# Values estimated by a neural network (not first-principles results)

formula & space group & case & method & result \\
\hline
Ca3CdO4 & P-3m1 & at 300 K & ML-r2SCAN & monoisotopic lattice thermal conductivity 7.9 W m-1 K-1 \\
Sc3Hf4N8 & R-3m & (01-12) surface & ML-r2SCAN & surface energy σ 1.40 J m⁻² \\
La$_3$Ti$_3$Pt$_4$S$_{11}$O & Cmmm & pair of Pt_La and La_Pt antisite defects, charge: 0 & ML-r2SCAN & antisite pair formation energy (nearby sites) 3.58 eV \\
Ag$_2$ZnSiTe$_2$S$_2$ & Fmm2 & - & ML-r2SCAN & effective mass of a hole (m*$_h$) 0.53 m_0 \\